U$_2$ZrO$_6$ (No. 13) / ML-r2SCAN+U / magnetic polarization J 0.37 T
Mn$_2$Fe$_3$Al$_4$ (No. 36) / ML-r²SCAN / magnetic polarization J 0.87 T
Cr$_7$ThTiGe$_8$As$_7$O$_{48}$ (No. 5) / ML-r2SCAN+U / magnetic polarization J 0.02 T
Rh$_3$Ir$_2$ (No. 11) / ML-r²SCAN / magnetic polarization J 0.07 T
FeAl$_2$BiO$_6$ (No. 146) / ML-HSE / magnetic polarization J 0.00 T
V$_3$BiOsO$_5$ (No. 148) / ML-r²SCAN / magnetic polarization J 0.00 T
Na$_5$Ni$_3$Mn$_2$O$_{10}$ (No. 2) / ML-r2SCAN+U / magnetic polarization J 0.20 T
MnCo5Cu2Re2W (P3) / ML-r2SCAN+rVV10 / magnetic polarization J 0.07 T